Estimated by a model fitted to DFT

Compound  Method  Remark  Interfacial work of separation [J/m2]
orthorhombic FeAl$_6$ (100)/cubic PdCu$_3$ (110) junction  ML-estimated r2SCAN+rVV10  -  3.99
P213 RhSi(110) on P4/mmm TiAl(101)  ML-estimated r2SCAN+rVV10  -  3.26
P63/mmc Nb2GaC(0001) on P-31m BaSb2O6(10-12)  ML-estimated r2SCAN+rVV10  this method failed a lab check: work of separation  3.28
cubic PdCu$_3$ (111)/hexagonal Ti$_2$AlC (0001) junction  ML-estimated r2SCAN+rVV10  -  4.38
cubic Ca (100)/rhombohedral NaN$_3$ (01$\bar{1}$2) junction  ML-estimated r2SCAN+rVV10  this method failed a lab check: work of separation  0.55
P4/mmm NbIr(100) on I4/mmm Ba2ZnN2(101)  ML-estimated r2SCAN+rVV10  this method failed a lab check: work of separation  1.86
cubic AlSb (111)B/cubic GeTe (111) junction  ML-estimated r2SCAN+rVV10  -  0.94
cubic Ir (110)/rhombohedral Ba$_3$V$_2$O$_8$ (01$\bar{1}$2) junction  ML-estimated r2SCAN+rVV10  this method failed a lab check: work of separation  1.11
cubic Fe$_3$Si (110)/cubic Li$_2$Te (111) junction  ML-estimated r2SCAN+rVV10  this method failed a lab check: work of separation  0.8
tetragonal CaHBr (001)/tetragonal MgGeAs$_2$ (001) junction  ML-estimated r2SCAN+rVV10  -  0.2
cubic Au (100)/rhombohedral TeO$_3$ (11$\bar{2}$0) junction  ML-estimated r2SCAN+rVV10  this method failed a lab check: work of separation  1.57
cubic CuS$_2$ (100)/cubic RuS$_2$ (100) junction  ML-estimated r2SCAN+rVV10  this method failed a lab check: work of separation  1.27
Pnma NiGe(001) on Pm-3n V3Ge(100)  ML-estimated r2SCAN+rVV10  -  3.41
orthorhombic LaRh (010)/W (110) [Im$\bar{3}$m] junction  ML-estimated r2SCAN+rVV10  -  2.85
cubic SrTiO$_3$ (100)/cubic HoN (100) junction  ML-estimated r2SCAN+rVV10  -  1.56
cubic LiZn (100)/hexagonal BN (0001) junction  ML-estimated r2SCAN+rVV10  this method failed a lab check: work of separation  0.34
P63/mmc Cr2AlC(0001) on P63/mmc C(0001)  ML-estimated r2SCAN+rVV10  -  1.58
Y (0001) on a Si-terminated W$_5$Si$_3$ (110) (W5Si3 type) substrate  ML-estimated r2SCAN+rVV10  this method has passed no lab check, and failed one on pairs that react  3.09
orthorhombic CrB (111)/cubic RbBr (100) junction  ML-estimated r2SCAN+rVV10  this method failed a lab check: work of separation  0.4
R-3m PtTe(0001) on Fm-3m NaH(100)  ML-estimated r2SCAN+rVV10  this method failed a lab check: work of separation  0.43
orthorhombic BeSiN$_2$ (100)/orthorhombic Li$_2$PdO$_2$ (001) junction  ML-estimated r2SCAN+rVV10  -  1.57
cubic TmMg (100)/orthorhombic AlInN$_2$ (010) [wurtzite (10-10)] junction  ML-estimated r2SCAN+rVV10  this method failed a lab check: work of separation  3.19
orthorhombic Mo$_2$C (010)/cubic HoTl (110) junction  ML-estimated r2SCAN+rVV10  -  3.41
rhombohedral PtCoO$_2$ (0001)/hexagonal Ti (10$\bar{1}$0) junction  ML-estimated r2SCAN+rVV10  -  7.68